These calculated values have been blurred a little, so none is exact

Q: What does approximate r2SCAN give for the +3 state of diffusing Mn interstitials in Sc2O3 (space group Ia-3) (bixbyite, unpaired electrons: 4)?
A: The activation energy for migration (in all three dimensions) is 0.8 eV.

Task: estimate the approximate HSE06 result for Sn on the Si site paired with a Si vacancy in charge state +1 in SiC (3C, unpaired electrons: 1).
Answer: long-range migration barrier (in all three dimensions) 8.07 eV